According to ML-r2SCAN, LaY(AsO4)2 (I-4) has a 33 component of the elastic stiffness tensor in Voigt notation of 208 GPa.
At the ML-r2SCAN level, WCo6Sn intermetallic (P4/mmm) shows a 33 component of the elastic stiffness tensor in Voigt notation of 272 GPa.
According to ML-r2SCAN, SrZr3NiRu intermetallic (C2) has a 33 component of the elastic stiffness tensor in Voigt notation of 101 GPa.
At the ML-r2SCAN level, NbPd4Ag5 intermetallic (P4/mmm) shows a 33 component of the elastic stiffness tensor in Voigt notation of 165 GPa.
According to ML-r2SCAN, SrAuMg intermetallic (Pnma) has a 33 component of the elastic stiffness tensor in Voigt notation of 63 GPa.
At the ML-r2SCAN+rVV10 and r2SCAN level, PSe2 (P21) shows a 33 component of the elastic stiffness tensor in Voigt notation of 28 GPa.
According to ML-r2SCAN, YZnIr intermetallic (Cmcm) has a 33 component of the elastic stiffness tensor in Voigt notation of 195 GPa.
According to ML-r2SCAN, YAuSn3 intermetallic (I4mm) has a 33 component of the elastic stiffness tensor in Voigt notation of 92 GPa.